Estimates, from a fitted model

For each compound: ML-estimated band gap [electron volts]; ML-estimated bulk modulus [GPa]; ML-estimated temperature of fusion [kelvin]; ML-estimated thermal conductivity [W/(cm K)]
GdGa2.55In0.45Se6 2.11 46 1200 0.0081
Cs1 S1 Te1 Y1 2.88 37 1600 0.0140
Ba3Ag2S4 2.62 47 1500 0.0090
Ho0.98Yb0.02CrO3 3.25 200 2700 0.0412
TlGeF3 [R3m] 4.39 15 470 0.0079
Li1 P1 Rb2 Se4 2.44 17 860 0.0072
O1 Se3 Si2 3.34 20 970 0.0290
F11 Fe7 S5 [#5] 2.37 43 930 0.0306
NdSe2 1.00 74 1900 0.0315
Cs2Lu0.96Bi0.04AgBr6 3.75 22 980 0.00342
Na2.7Li0.3MoO4F 4.66 42 1000 0.0173
Fe0.5La0.5NbO4 2.29 140 1700 0.0189
Cs2SnI5.43Br0.57 1.24 11 720 0.00362
In0.92Ga0.2As0.8P0.08 0.56 60 1000 0.0286
Ga2 Na3 Sb3 0.58 28 870 0.0157
In0.4Ba0.6Se 2.03 36 1300 0.0068
Ag1 O10 Pb2 Pt4 Y1 0.93 170 1500 0.0218
Sr2STeO6 3.99 55 1300 0.0128
Ga0.2Sb0.8PS4 2.21 19 780 0.0136
Zn0.96Mn0.04Ga2Se4 2.43 47 1400 0.0348
AgSn0.22Bi0.78Se2 0.47 53 970 0.00374
Li0.7Tl0.3SbTe2 0.45 28 840 0.0062
F6 I2 P1 Se1 2.87 11 370 0.0110
NiO0.91F0.09 3.81 190 2000 0.144